Output of a DFT surrogate for possibly hypothetical materials (not simulated directly):

MgSeO3 (Pnma), substitutional Cu on the Mg site | ML-DFT-HSE06 (remark: further charges may be stable) | trap level E_t − E_v (−/0) 2.8 eV
BaPb2F6 (P-62m), Pb antisite on the F site | ML-r2SCAN with HSE06 band edges (remark: further charges may be stable) | trap level E_t − E_v (−/0) 3.7 eV
ZnTe (P63mc), substitutional N on the Zn site | ML-DFT-HSE06 (remark: further charges may be stable) | trap level E_t − E_v (−/0) 0.7 eV
Si3N4 (Fd-3m), Nb on Si's site | ML-DFT-HSE06 (remark: further charges may be stable) | trap level E_t − E_v (−/0) 4.3 eV
La3CuGeSe7 (P63), Ga on Ge's site | ML-r2SCAN+rVV10 with HSE06 band edges (remark: further charges may be stable) | trap level E_t − E_v (−/0) 0.1 eV
Ag2InAlTe4 (I-4), F on Te's site | ML-DFT-HSE06 (remark: further charges may be stable) | trap level E_t − E_v (−/0) 0.7 eV
HfScCdAgS5 (P-3), Ag antisite on the Cd site | ML-r2SCAN with HSE06 band edges (remark: further charges may be stable) | trap level E_t − E_v (−/0) 0.2 eV
Li5ReO6 (C2/m), Mo on Re's site | ML-r2SCAN with HSE06 band edges (remark: further charges may be stable) | trap level E_t − E_v (−/0) 1.3 eV